Estimated by a model fitted to DFT

| Crystal | Method | Remark | Work of separation per unit area [J m⁻²] |
|---|---|---|---|
| Ca₂Ge(001) on InPO₄(010) | estimated r2SCAN+rVV10 | - | 1.9 |
| Ta₂Ni(211) on InGaAs₂(112) [zincblende (110)] | estimated r2SCAN+rVV10 | this method failed a lab check: work of separation | 2.7 |
| Cd(101̄1) on InN(112̄0) | estimated r2SCAN+rVV10 | this method failed a lab check: work of separation | 1.5 |
| Zr₃O(101̄1) on YNi₂(100) | estimated r2SCAN+rVV10 | - | 3.4 |
| YTaO₄(001) on CdP₂(110) | estimated r2SCAN+rVV10 | - | 0.7 |
| Fd-3m MgIn2S4(100) on Fm-3m MnS(100) | estimated r2SCAN+rVV10 | - | 0.6 |
| ZrIr₃(110) on Ti₄O₅(101) | estimated r2SCAN+rVV10 | - | 5.6 |
| TiGa₃(101) on Cu₃Al(100) | estimated r2SCAN+rVV10 | - | 2.7 |
| LaCu₂(101̄1) on CaZn₂As₂(0001) | estimated r2SCAN+rVV10 | this method failed a lab check: work of separation | 1.7 |
| Mo₂C(010) on YIr₂(111) | estimated r2SCAN+rVV10 | - | 4.1 |
| P63/mmc Cd(0001) on Cmcm BaZnOS(010) | estimated r2SCAN+rVV10 | this method failed a lab check: work of separation | 0.4 |
| Nb₃Al₂C(100) on SiO₂(001) [I4̄2d] | estimated r2SCAN+rVV10 | this method failed a lab check: work of separation | 2.7 |
| I4/mmm TaNi2(001) on P63/mcm Ti5Si3(10-10) | estimated r2SCAN+rVV10 | - | 4.7 |
| Ta₂AlC(0001) on SrPd₂(100) | estimated r2SCAN+rVV10 | - | 3.4 |
| NiMnSb(111) on PtSn(101̄0) | estimated r2SCAN+rVV10 | - | 2.5 |
| Im-3m Na(110) on R-3m CuAlO2(01-12) | estimated r2SCAN+rVV10 | this method failed a lab check: work of separation | 0.7 |